amorphous Hf₈₈H₁₂ (mass density 2.272 g cm⁻³) by ML-r2SCAN meta-GGA (remark: a learned potential made the glass) → static dielectric constant 16.5
amorphous Hf₀.₈₅Lu₀.₁₅O₀.₈₁N₀.₇₅ by ML-r2SCAN meta-GGA (remark: a learned potential made the glass) → static dielectric constant 23.8
amorphous As₄₅Te₂₉S₂₆ by ML-r2SCAN meta-GGA (remark: a learned potential made the glass) → static dielectric constant 16.4
amorphous HfO₂-SiO₂-Al₂O₃ (molar ratio 55.7:30.7:13.6) by ML-r2SCAN meta-GGA (remark: a learned potential made the glass) → static dielectric constant 11.4
amorphous Si₀.₈₈Ca₀.₁₂O₀.₅N₀.₉₂ by ML-r2SCAN meta-GGA (remark: a learned potential made the glass) → static dielectric constant 8.3
amorphous TeO₂-In₂O₃-CaO (molar ratio 73.9:13.6:12.5) by ML-r2SCAN meta-GGA (remark: a learned potential made the glass) → static dielectric constant 17.4
amorphous Te₅₈In₄₂ by ML-r2SCAN meta-GGA (remark: a learned potential made the glass) → static dielectric constant 20.4
amorphous W₀.₉La₀.₁O₁.₃₇N₀.₉₉ by ML-r2SCAN meta-GGA (remark: a learned potential made the glass) → static dielectric constant 17.9
amorphous HfO₂-BaO (molar ratio 95:5) by ML-r2SCAN meta-GGA (remark: a learned potential made the glass) → static dielectric constant 18.5
amorphous In₂O₃-Ga₂O₃-SnO₂ (29.5 mol% In₂O₃ and 25.6 mol% Ga₂O₃, balance SnO₂) by ML-r2SCAN meta-GGA (remark: a learned potential made the glass) → static dielectric constant 14.4
amorphous As₅₅Te₃₃Ge₁₂ by ML-r2SCAN meta-GGA (remark: a learned potential made the glass) → static dielectric constant 19.8
amorphous As32Ga43Se25 by ML-r2SCAN meta-GGA (remark: a learned potential made the glass) → static dielectric constant 15.2
amorphous Sb₄₂Ge₂₆Se₁₇Te₁₅ by ML-r2SCAN meta-GGA (remark: a learned potential made the glass) → static dielectric constant 35.1
amorphous As46K9Se45 by ML-r2SCAN meta-GGA (remark: a learned potential made the glass) → static dielectric constant 12.5
amorphous Si₀.₇₄In₀.₂₆O₁.₄₈N₀.₂₆ by ML-r2SCAN meta-GGA (remark: a learned potential made the glass) → static dielectric constant 7.29
amorphous As₄₆Te₂₁Si₁₇Se₁₆ by ML-r2SCAN meta-GGA (remark: a learned potential made the glass) → static dielectric constant 12.3
amorphous HfO₂-ZnO-MgO (molar ratio 48:38:14) by ML-r2SCAN meta-GGA (remark: a learned potential made the glass) → static dielectric constant 16.6
amorphous Mg₀.₅₆Si₀.₂₃Ta₀.₂₁O₀.₆₂N₀.₆₂ by ML-r2SCAN meta-GGA (remark: a learned potential made the glass) → static dielectric constant 13.2
amorphous Nb62Ti38 oxide by ML-r2SCAN meta-GGA (remark: a learned potential made the glass) → static dielectric constant 27.1
amorphous Si₀.₄₉Ba₀.₂₉La₀.₂₂O₀.₈₃N₀.₅₁ by ML-r2SCAN meta-GGA (remark: a learned potential made the glass) → static dielectric constant 14.6
amorphous Sn65In19Al9La7 oxide by ML-r2SCAN meta-GGA (remark: a learned potential made the glass) → static dielectric constant 15.1
amorphous Ta₂O₅-Al₂O₃ (molar ratio 67:33) by ML-r2SCAN meta-GGA (remark: a learned potential made the glass) → static dielectric constant 13.8
amorphous Zr43Hf42Te15 oxide by ML-r2SCAN meta-GGA (remark: a learned potential made the glass) → static dielectric constant 20.1
amorphous Zr₀.₇₄La₀.₁₇Y₀.₀₉O₁.₁₆N₀.₄₇ by ML-r2SCAN meta-GGA (remark: a learned potential made the glass) → static dielectric constant 26.3